Compound	Space group	Functional	589 nm birefringence
C10H26Si3N4O20P4	P-1	ML-r2SCAN+U+rVV10 shifted to the HSE06 gap	0.09
F₁₆H₁₄N₄OS	P1̄, #2	ML-r2SCAN+rVV10 shifted to the HSE06 gap	0.022
Ni11O14	P-1	ML-r2SCAN+U shifted to the HSE06 gap	0.5
TcAgCsCl₆	P3̄1c, #163	ML-r2SCAN+rVV10 shifted to the HSE06 gap	0.07
VMgBa₂O₄F₃	P2₁, #4	ML-r2SCAN shifted to the HSE06 gap	0.09
KAgB₂H₈	Pccm, #49	ML-r2SCAN shifted to the HSE06 gap	0.017
FeRhCl6	C2	ML-r2SCAN+rVV10 shifted to the HSE06 gap	0.20
BaInI2F	P4/nmm	ML-r2SCAN shifted to the HSE06 gap	0.18
scandium(III) selenite (Sc₂(SeO₃)₃)	Pnma, #62	ML-r2SCAN shifted to the HSE06 gap	0.08
C₃H₁₀CuO₈	P1̄, #2	ML-r2SCAN+rVV10 shifted to the HSE06 gap	0.13
CrLa₂LiO₆	P6₃/mmc, #194	ML-r2SCAN+U shifted to the HSE06 gap	0.18
Eu4Y4C8S21O3	Pca21	ML-r2SCAN shifted to the HSE06 gap	0.15